Machine-learning estimates for known or invented materials (not calculations).

- V2NiRh2S6O10 in P2, no. 3: ML-r2SCAN+U magnon band width 37 meV
- Y6Co2Hf in Immm, no. 71: ML-DFT-r2SCAN magnon band width 220 meV